According to ML-r2SCAN, Ba5Ag2In in I4/mcm has an estimated energy band gap of 0.00 eV.
According to ML-r²SCAN+rVV10, NbB(010) with a Sr(111) overlayer (remark: this method failed a lab check) has an interface separation energy of 1.78 J/m2.
At the ML-r2SCAN level, an isolated Cu impurity in bcc V shows an E_sol relative to the pure solute element of 0.25 eV.
At the ML-r2SCAN level, hexagonal PrCuSi in No. 194 shows a free-carrier plasma frequency of 2.78 eV.
According to ML-r²SCAN+rVV10, the (010) surface of TiHf2Mo in Immm has a work function Φ of 4.44 eV.
According to ML-RPBE, the (11-21) surface of hexagonal NiPdAl in No. 189 has a DFT-RPBE adsorption energy E_ads of N of 0.01 eV.
At the ML model of a dielectric-dependent hybrid + spin-orbit coupling level, the Sr₀.₅Ca₀.₅SnO₃–Sr₀.₅Pb₀.₅SnO₃ heterointerface grown on BaTiO₃(001) (remark: this method failed a lab check) shows a valence band discontinuity ΔEv (positive if higher in Sr₀.₅Ca₀.₅SnO₃) of -1.24 eV.
At the ML model of a dielectric-dependent hybrid + spin-orbit coupling level, the SrSn₀.₅Ti₀.₅O₃–NaTa₀.₅Sb₀.₅O₃ heterointerface grown on PbTiO₃(001) (remark: this method failed a lab check) shows a valence band discontinuity ΔEv (positive if higher in SrSn₀.₅Ti₀.₅O₃) of 0.24 eV.